According to ML-r2SCAN with HSE06 band edges, the interface between Zr3Si2 and GaN(000-1) (remark: this method failed a lab check) has an electron barrier of 0.76 eV.
At the ML-DFT-r2SCAN level, the (0 0 1) surface plane of Y2AlGe2 (Cm, No. 8) shows an adsorption energy of H2O by r2SCAN of -0.87 eV.
According to ML-DFT-r2SCAN, Li5CoH8 (Cmmm, No. 65) has a mean electron mass of 0.77 m_e.
According to ML-r2SCAN+rVV10, Li2SiO3(100) covered by CuAu(101) (remark: this method failed a lab check) has a work of separation of 0.51 J/m².
At the ML-DFT-r2SCAN level, WGe2 on CdZnTe2(001) shows an interface energy of 1.37 J/m².
At the ML-r2SCAN+rVV10 level, P42/mnm GeO2(100) on a P42/mnm NiF2(100) substrate (remark: this method failed a lab check) shows a work of separation of 2.44 J/m².
At the ML-r2SCAN+rVV10 level, amorphous Nb2O5/TiO2-doped ZrO2 (13 mol% Nb2O5 and 4.5 mol% TiO2) (remark: a learned potential made the glass) shows a formation energy of -3.45 eV/atom.
At the ML-DD-RSH-CAM level, a vanadium-on-Al antisite in Al2V2Sn4Mo3Pb2O24 (P212121, No. 19) (remark: further charges may be stable) shows a transition level above valence band (+1/0) of 2.12 eV.
According to ML-DFT-r2SCAN, the (1 3 1) surface plane of BaAgSn2 (Cmcm, No. 63) has a work function of 3.52 eV.
According to ML-DFT-HSE06, Mg2HfS4 (C2/m, No. 12) has an electronic permittivity of 5.33.
At the ML-r2SCAN+rVV10 level, Cmcm Al2TiO5(010) on a Pm-3m KZnF3(100) substrate (remark: this method failed a lab check) shows a work of separation of 1.19 J/m².
At the ML-DFT-r2SCAN level, largely disordered HfLa/a-Al2O3 (remark: a learned potential made the glass; this method failed a lab check) shows an effective work function of 3.28 eV.
According to ML-DFT-r2SCAN, Mn9FeCo2Si12 (P63mc, No. 186) has an energy of formation of -0.31 eV/atom.
At the ML-DFT-r2SCAN level, Ni3Sb/a-ZrO2, with 7 interfacial O atoms per nm² (remark: a learned potential made the glass) shows a unrelaxed work of separation of 2.26 J/m².
According to ML-DFT-HSE06, Sr2Ni3H7O3F11 (P-1) has an electronic permittivity of 2.25.
According to ML-r2SCAN+rVV10, a two-layer MgGa2Se4 slab (remark: this method failed a lab check) has a work of separation of 0.246 J/m².
According to ML-DFT-r2SCAN, CoNi3Pt8 (Pm-3m, No. 221) has a mean linear thermal expansion at 300 K of 10.2 ppm/K.
At the ML-r2SCAN+rVV10 level, P4/nmm PbClF(001) on I-42d CuBSe2(110) (remark: this method failed a lab check) shows a work of separation of 0.21 J/m².
According to ML-r2SCAN with hybrid band edges, 1L-WSe2 covered by a-Nb0.5Ti0.5O1.37N0.59 (remark: a learned potential made the glass; this method failed a lab check) has an electron barrier of -0.57 eV.
According to ML-DFT-r2SCAN, Ga2AgAu31S19 (C2/c) has a hole mass of 2.42 m_e.
At the ML-DFT-r2SCAN level, the (011) surface of MgSiSb2 (C222) shows an ionization energy of 4.91 eV.
At the ML-DFT-r2SCAN level, the interface between Ti3SiC2 and CdZnTe2(001) shows an interface energy of -0.82 J/m².
At the ML-DFT-r2SCAN level, MgTi2NbZn2Pt3 (Pnma, No. 62) shows a plasma frequency of 2.50 eV.
According to ML-r2SCAN+rVV10, the Cu3Au(111)–1L-PdSe2 interface has a unrelaxed work of separation of 1.46 J/m².